Approximate values from a learned model for materials that may not exist

Calculations on the (114) surface of Y2Mg32NiBi4 (I4/mmm) with an ML model of the study of adsorption in HSE06 (starting from r2SCAN's structures) yield an adsorption energy of O by HSE06 of -2.2 eV.